Surrogate-model predictions

According to ML-predicted HSE, Mg migration by the vacancy mechanism in SiC (space group F-43m) (3C, on Si's site, paired with a vacancy of Si, charge -1) has a migration barrier of 4.81 eV.